Surrogate-model predictions

Cu3Sn (001) (Pmmn) grown on TbHg (110) (Pm-3m) by estimated r2SCAN+rVV10 -> ideal work of separation 2.03 J/m²
CdAs2 (100) (I4122) grown on Ge (111) (Fd-3m) by estimated r2SCAN+rVV10 -> ideal work of separation 1.19 J/m²
Pb (111)/YB2 (10−11) interface by estimated r2SCAN+rVV10 (remark: this method has passed no lab check, and failed one on pairs that react) -> ideal work of separation 1.59 J/m²
SrS (100) (Fm-3m) grown on CaAgP (10-10) (P-62m) by estimated r2SCAN+rVV10 -> ideal work of separation 0.8 J/m²
P63/mmc Ti2GaC(0001) on I4/mcm Zr2Ni(211) by estimated r2SCAN+rVV10 -> ideal work of separation 3.93 J/m²
Fm-3m YSe(100) on Fd-3m MgAl2O4(100) by estimated r2SCAN+rVV10 (remark: this method failed a lab check: work of separation) -> ideal work of separation 1.94 J/m²
CoSi (100) (P213) grown on NdOBr (001) (P4/nmm) by estimated r2SCAN+rVV10 (remark: this method failed a lab check: work of separation) -> ideal work of separation 0.35 J/m²
TiGe2 (111) (Fddd) grown on SnSe (111) (Cmcm) by estimated r2SCAN+rVV10 (remark: this method failed a lab check: work of separation) -> ideal work of separation 0.76 J/m²